ML estimates for possibly hypothetical materials (not simulated directly)

[ML-DFT (r2SCAN)] orthorhombic Y2Ir3V9 (Cmcm): reflectance (dip in reflectance) = 54.4 %
[ML-DFT (r2SCAN)] Hf3Co3Au2 (P-62m): reflectance (dip in reflectance) = 48.7 %
[ML-DFT (r2SCAN)] orthorhombic Sc3Sb11 (Immm): reflectance (dip in reflectance) = 60.2 %
[ML-DFT (r2SCAN)] tetragonal ZnGaSc2 (P4/mmm): reflectance (dip in reflectance) = 48.6 %
[ML-DFT (r2SCAN)] CaMgZnPd (F-43m): reflectance (dip in reflectance) = 38.5 %
[ML-DFT (r2SCAN)] monoclinic Ca6Zn9Ni8Pd7Pt2 (Cc): reflectance (dip in reflectance) = 53.0 %
[ML-DFT (r2SCAN)] cubic IrMgZnGa (F-43m): reflectance (dip in reflectance) = 35.3 %
[ML-DFT (r2SCAN)] Sr4InTa3N8 (R-3m): reflectance (dip in reflectance) = 18.8 %
[ML-DFT (r2SCAN)] hexagonal UFe3C3 (P63/mmc): reflectance (dip in reflectance) = 44.5 %
[ML-DFT (r2SCAN)] orthorhombic BaYCu4 (Immm): reflectance (dip in reflectance) = 43.1 %
[ML-DFT (r2SCAN)] orthorhombic Zr2Sc2MnFe2Ni (Immm): reflectance (dip in reflectance) = 45.4 %
[ML-DFT (r2SCAN)] Ca9Zr2Sb4Ru9 (P-42m): reflectance (dip in reflectance) = 39.4 %
[ML-DFT (r2SCAN)] cubic CaPt4Zn (F-43m): reflectance (dip in reflectance) = 52.9 %
[ML-DFT (r2SCAN)] hexagonal Zr4AsPN2 (P-6m2): reflectance (dip in reflectance) = 46.9 %
[ML-DFT (r2SCAN)] TmCuSb2 (P4/nmm): reflectance (dip in reflectance) = 46.0 %
[ML-DFT (r2SCAN)] tetragonal Fe2LaNi4 (I4/mmm): reflectance (dip in reflectance) = 55.6 %
[ML-DFT (r2SCAN)] Ca2PtSn3 (Cm): reflectance (dip in reflectance) = 52.4 %
[ML-DFT (r2SCAN)] rhombohedral BaZnGa2 (R-3m): reflectance (dip in reflectance) = 43.6 %
[ML-DFT (r2SCAN)] hexagonal ScGa6SnAs (P-62m): reflectance (dip in reflectance) = 71.9 %
[ML-DFT (r2SCAN)] monoclinic Ca2Si2PdPt3Au3 (C2/m): reflectance (dip in reflectance) = 47.0 %
[ML-DFT (r2SCAN)] hexagonal Sr2Zn6Sn3 (P-62m): reflectance (dip in reflectance) = 51.4 %
[ML-DFT (r2SCAN)] CaMgIr (P4/nmm): reflectance (dip in reflectance) = 45.4 %
[ML-DFT (r2SCAN)] CaRu4Ge3 (P4/mmm): reflectance (dip in reflectance) = 38.0 %
[ML-DFT (r2SCAN)] rhombohedral ScFe4Cu3Te3P7 (R-3m): reflectance (dip in reflectance) = 44.1 %